# Predictions of a model fitted to DFT for real and hypothetical materials

When NaSbF4 (P21/c) is calculated with ML-r2SCAN meta-GGA, the static permittivity is 7.2.
When ZrPtCl6 (P-31c) is calculated with ML-r2SCAN+U+rVV10, the energy of formation is -1.49 eV per atom.
When the point defect Mn(Ga) in GaLuO3 (C2/m) (at the allowed chemical potentials that minimize its formation energy) is calculated with ML-r2SCAN with HSE06 band edges (remark: further charges may be stable), the formation energy with Fermi level in mid gap is 0.81 eV.
We ran ML-r2SCAN+rVV10 with HSE06 band edges on MgCN2 (01-12) covered by Fe (100) (remark: this method failed a lab check) and found that its electron barrier is 1.80 eV.
We ran ML-HSE06 + spin-orbit coupling on In0.25Ga0.75As0.75Sb0.25/In0.625Ga0.375P on GaSb(001) (remark: this method failed a lab check) and found that its electron barrier from the first layer into the second is 0.29 eV.
We ran ML-r2SCAN+rVV10 with HSE06 band edges on a film of Rb2S3 (010) on SrCaSi (100) and found that its valence offset (film less substrate) is -1.93 eV.
We ran ML-r2SCAN meta-GGA on SrWO4 (P4/nbm) and found that its energy of formation is -2.83 eV per atom.
When Ta2In4O9 (P21212) is calculated with ML-r2SCAN+U (remark: without LO-TO splitting), the top optical phonon is 832 cm⁻¹.
When aluminum vacancy (V(Al)) diffusion in AlSbO4 (Pbcn) (ion charge: 3, path: the easiest) is calculated with ML-r2SCAN on a learned potential's paths, the migration barrier is 2.51 eV.
We ran ML-r2SCAN meta-GGA on Li3YFe2Pt2 (Pmn21) and found that its plasma frequency is 2.59 eV.
When Ir in Mo at 700 K is calculated with ML-r2SCAN meta-GGA, the free energy of segregation to grain boundaries is -1.26 eV.
When a pair of F_C and C_F antisite defects in Al(CO3)F (P-6) (charge: 0) is calculated with ML-r2SCAN meta-GGA, the energy to exchange two nearby atoms is 7.80 eV.
When Pd(111) on VSi-ended V3Si(001) (A15 structure) is calculated with ML-r2SCAN+rVV10 (remark: this method failed a lab check), the work of separation is 4.84 J/m².
When Ba3TaNbO7 (I4mm) is calculated with ML-r2SCAN meta-GGA, the energy of formation is -3.08 eV per atom.
When a dilute Ge dopant in Ti (P63/mmc) is calculated with ML-r2SCAN meta-GGA, the heat of solution from its element is -1.35 eV.
We ran ML-r2SCAN meta-GGA on YbZr2Ta3C6 (C2/m) and found that its estimated band gap is 0.00 eV.
We ran ML-r2SCAN meta-GGA on a (11-1) slab of Mg3Nb4O12F2 (C2/c) and found that its ionization potential is 7.61 eV.
When MgZnSe2 (I-42d) is calculated with ML-r2SCAN+rVV10, the estimated band gap is 2.57 eV.
When Rh(001) on ZrSi2(111) (C49 structure) is calculated with ML-r2SCAN+rVV10 (remark: this method failed a lab check), the work of separation is 4.90 J/m².
We ran ML-r2SCAN meta-GGA on CuNiAgAuF8 (P2/m) and found that its mean electron mass is 5.5 electron masses.
We ran ML-r2SCAN meta-GGA on a-Al0.51Hf0.29Ge0.2O1.102N0.429 (remark: a learned potential made the glass) and found that its static dielectric constant is 12.9.
When Mg3Pd deposited on amorphous ZrO2 is calculated with ML-r2SCAN meta-GGA (remark: a learned potential made the glass), the unrelaxed work of separation is 1.92 J/m².
When SrBe2O3 (Cmc21) is calculated with ML-PBE0 (remark: without LO-TO splitting), the top optical phonon is 912 cm⁻¹.
When a-Hf0.42Al0.41Si0.17O0.37N0.95 is calculated with ML-r2SCAN+rVV10 (remark: a learned potential made the glass), the Young's modulus is 184 GPa.
We ran ML-DFT (PBEsol) on the (011) surface of In8SbO8 (Pm) and found that its surface energy is 0.45 J/m².
We ran ML-r2SCAN meta-GGA on amorphous Ge24Te76 (remark: a learned potential made the glass) and found that its static dielectric constant is 28.3.
When CuHgZn14 (P-6m2) is calculated with ML-r2SCAN meta-GGA, the energy of formation is 0.03 eV per atom.
We ran ML-DD-RSH-CAM on P on B's site in B2AsP (R3m) (remark: further charges may be stable) and found that its transition level above valence band (+1/0) is 1.35 eV.
When a (011) slab of Ta(CN2)N (C2/m) is calculated with ML-r2SCAN+rVV10, the ionization potential is 6.59 eV.
When UPdGe (P312) is calculated with ML-r2SCAN meta-GGA, the resistivity at 300 K is 195 μΩ cm.
When a-Si17Te46S37 is calculated with ML-r2SCAN+rVV10 (remark: a learned potential made the glass), the formation energy is -0.25 eV/atom.
We ran ML-r2SCAN meta-GGA on amorphous SiO2/HfO2 with a mixed-oxide dipole layer (50% Tm, 50% Ho) (remark: a learned potential made the glass; this method failed a lab check; the HfO2 is largely crystalline) and found that its threshold shift is -0.293 V.